{"compound": "CsLi2Ga2(BO3)3", "space_group": "P2/c", "method": "ML-r2SCAN", "electron effective mass m* [m0]": 0.6}
{"compound": "TaTcOsGe", "space_group": "F-43m", "method": "ML-r2SCAN", "orientation-averaged linear expansion coefficient α(300 K) [10⁻⁶/K]": 6}